ML-r²SCAN+rVV10 gives amorphous Sn56As29Hf15 oxide (remark: a learned potential made the glass) a density of 6.24 g/cm³.